Estimates for ideal, clean interfaces

crystal	functional	remark	work of separation [J/m²]
film of cubic YB12(110) on rhombohedral GeTe(11-20)	estimated r2SCAN+rVV10	this method failed a lab check: work of separation	1.63
film of cubic Rb2Se(110) on orthorhombic LaInO3(100)	estimated r2SCAN+rVV10	-	0.87